Within ML-r2SCAN meta-GGA, the a-SiO2/a-HfO2 interface with Be–Nb oxide interlayer (cation ratio 50:50) (remark: a learned potential made the glass; this method failed a lab check; the HfO2 is largely crystalline) is found to have a threshold voltage shift of -0.029 V.
tetragonal Cu2CoSiTe4 (I-42m) was studied in ML-r²SCAN+rVV10, where its αV/3 at 300 K equals 8.5 10⁻⁶/K.
single-layer ZrSe2 in contact with Fe (110) was studied in ML-r²SCAN+rVV10 with HSE06 band edges (remark: this method failed a lab check), where its Schottky barrier Φn equals 0.31 eV.
Within an ML model of a learned potential, glassy Ga0.59Sb0.06Se0.25S0.1 is found to have a volumetric mass density of 4.65 g cm⁻³.
Within ML-r2SCAN meta-GGA, glassy tellurium titanium tantalum oxynitride (Ti/(Te+Ti+Ta) = 0.19, Ta/(Te+Ti+Ta) = 0.09, N/(N+O) = 0.1) (remark: a learned potential made the glass) is found to have a ΔEf of -1.72 eV atom⁻¹.
In0.5625Al0.1875Ga0.25P/GaAs0.5625Sb0.4375 on GaP(001) was studied in ML-HSE06+SOC (remark: this method failed a lab check), where its valence band step from GaAs0.5625Sb0.4375 to In0.5625Al0.1875Ga0.25P equals -1.20 eV.
Within ML-r²SCAN+U, SrMo(BO3)2 (R-3) is found to have an electron band mass of 3.4 m_0.
Ba10Al3Zn4In (P4/mmm) was studied in ML-r2SCAN meta-GGA, where its ΔEf equals -0.20 eV atom⁻¹.
monoclinic La2FeRhTe6 (C2/m) was studied in ML-r²SCAN+rVV10, where its estimated electronic band gap equals 0.00 eV.
SrAu9Zn4 (I4/mcm) was studied in ML-r2SCAN meta-GGA, where its modulus of rigidity (G) equals 21.3 GPa.
Within ML-r2SCAN meta-GGA, a (010)-oriented monoclinic CaReSi2 surface (P21/m) is found to have an electron work function of 3.76 eV.
Within ML-r2SCAN meta-GGA, triclinic C9H7AgN2 (P-1) is found to have a modulus of rigidity (G) of 6.2 GPa.
hexagonal Sc2CrN3 (P63/mmc) was studied in ML-DFT (PBEsol), where its ΔEf equals -1.53 eV atom⁻¹.
ThIr (Cmcm) was studied in ML-PBEsol+SOC, where its electron-phonon resistivity at 300 K equals 14.1 μΩ-cm.
Within ML-HSE06 hybrid DFT, a (001)-oriented triclinic C9H4Cl3IO surface (P-1) (from the bulk band edges) is found to have a valence band maximum below the vacuum level of 6.09 eV.
Within ML-HSE06 hybrid DFT, monoclinic Ba3U2O9 (C2/c) is found to have an electronic dielectric constant of 3.88.